Estimated by a model fitted to DFT

ML-predicted r²SCAN+rVV10 run on I41/amd Sn(101) on I4/mcm CuAl2(101) finished: ideal work of separation = 1.5 J/m2
ML-predicted r²SCAN+rVV10 run on Im-3m V(100) on F-43m InAs(100) (remark: this method failed a lab check: work of separation) finished: ideal work of separation = 3.4 J/m2
ML-predicted r²SCAN+rVV10 run on TmMg (100) (Pm-3m)/Zr2Ni (211) (I4/mcm) finished: ideal work of separation = 3 J/m2
ML-predicted r²SCAN+rVV10 run on Ge (111) (Fd-3m)/SrZnO2 (001) (Pnma) finished: ideal work of separation = 1.5 J/m2